Bi-II, dilute limit of Cr doping by ML-r²SCAN+rVV10 → solution energy relative to the elemental solute 1.31 eV
V2FeCo9 [P4/mmm], (101) surface by ML-RPBE → E_ads(H) from RPBE -0.63 eV
a-Y13.8Hf12.7W10.8O31.4N31.4 by ML-r²SCAN+rVV10 (remark: a learned potential made the glass) → energy of formation from the elements -2.40 eV/atom
AuCo2CuTe4 [No. 166] by ML-r²SCAN+U → estimated E_g 0.00 eV